{"compound": "melt-quenched amorphous GeSbTeSe (atomic ratio Ge:Sb:Te:Se = 4:15:66:15)", "method": "ML-r2SCAN+D3", "remark": "a learned potential made the glass", "predicted gap without tail states [eV]": 0.93}
{"compound": "hexagonal Ga₄Al₂Ba₆Se₁₅", "space_group": "P6₃/mmc", "system": "(213̄0) surface", "method": "ML-r2SCAN+rVV10", "ionization potential [eV]": 4.62}
{"compound": "MnCoMgZn", "space_group": "Pmmn", "method": "ML-DFT (r2SCAN)", "shear modulus [GPa]": 50}
{"compound": "AlSiS3", "space_group": "C2/m", "method": "ML-DFT (r2SCAN)", "formation energy [eV/atom]": -0.90}
{"compound": "film of Bi₂O₃(111̄) on AlInAs₂(001) [zincblende (100)]", "method": "ML-r2SCAN+rVV10 with HSE06 band edges", "valence offset (film less substrate) [eV]": -1.59}
{"compound": "orthorhombic Ba₂Ge₂Si", "space_group": "Fmmm", "method": "ML-DFT (r2SCAN)", "formation energy [eV/atom]": -0.59}
{"compound": "Sc2Mg13Si", "space_group": "P21/m", "method": "ML-DFT (r2SCAN)", "predicted band gap [eV]": 0.00}
{"compound": "Zr3Mn on amorphous Al2O3", "method": "ML-DFT (r2SCAN)", "remark": "a learned potential made the glass; this method failed a lab check", "effective work function [eV]": 3.65}
{"compound": "β-In₀.₂₅Ga₁.₇₅O₃–β-Al₁.₅Ga₀.₅O₃ heterointerface grown on β-Ga₂O₃(2̄01)", "method": "an ML model of a dielectric-dependent hybrid + SOC", "remark": "this method failed a lab check", "hole barrier from the first layer into the second [eV]": 0.50}
{"compound": "P63/mmc MgMoN2(10-10) on Fm-3m Rb2Te(111)", "method": "ML-r2SCAN+rVV10 with HSE06 band edges", "valence offset (film less substrate) [eV]": 2.33}
{"compound": "Ta₂Se contact to Bi₂Se₃ monolayer", "method": "ML-r2SCAN+rVV10", "unrelaxed work of separation [J/m²]": 0.33}
{"compound": "Au(110) contact to CaO(100)", "method": "ML-r2SCAN+rVV10 with HSE06 band edges", "remark": "this method failed a lab check", "electron barrier [eV]": 3.05}
{"compound": "RbYZnSe3", "space_group": "Cmcm", "method": "ML-GW (G0W0@r2SCAN)", "predicted band gap [eV]": 3.85}
{"compound": "monoclinic Hf₇Cs₂O₁₅", "space_group": "C2/m", "method": "ML-DFT (r2SCAN)", "hole mass [m_e]": 7.9}
{"compound": "triclinic Sn₂CuAg₃Pb₂S₈", "space_group": "P1", "method": "ML-r2SCAN+rVV10", "hole mass [m_e]": 1.08}
{"compound": "amorphous Si83Mg13La4 oxide", "method": "ML-r2SCAN+rVV10", "remark": "a learned potential made the glass", "density [g/cm³]": 2.53}
{"compound": "orthorhombic Lu₄Co₇Ge₈Pd", "space_group": "Cmme", "method": "ML-DFT (r2SCAN)", "resistivity at 300 K [μΩ cm]": 36.4}
{"compound": "film of NaBr(110) on FeSi(100)", "method": "ML-r2SCAN+rVV10 with HSE06 band edges", "valence offset (film less substrate) [eV]": -2.72}
{"compound": "CaTi₂O₄(001) contact to CaZn₂P₂(0001)", "method": "ML-r2SCAN+rVV10 with HSE06 band edges", "remark": "this method failed a lab check", "electron barrier [eV]": 0.49}
{"compound": "tetragonal La₄SrON₄", "space_group": "I4/m", "system": "(110) surface, from the bulk band edges", "method": "ML-hybrid DFT (HSE06)", "ionization potential [eV]": 2.80}
{"compound": "monoclinic TiNaKS₃", "space_group": "C2/c", "method": "ML-DFT (r2SCAN)", "electron effective mass [m_e]": 1.73}
{"compound": "amorphous Sc48Si44Al8 oxide", "method": "ML-DFT (r2SCAN)", "remark": "a learned potential made the glass", "predicted gap with tail states [eV]": 4.27}
{"compound": "orthorhombic Cu₃MnCaF₁₂", "space_group": "P2₁2₁2₁", "method": "ML-r2SCAN+U", "shear modulus [GPa]": 23.9}
{"compound": "melt-quenched amorphous GeSiAsS (atomic ratio Ge:Si:As:S = 25:7:43:25)", "method": "an ML model of a learned potential", "density [g/cm³]": 3.90}